# Approximate values from a learned model (not calculations)

At the ML-HSE level, CsLiGa2Te2Se2 [C2/m] shows a predicted band gap with spin-orbit coupling of 2.19 eV.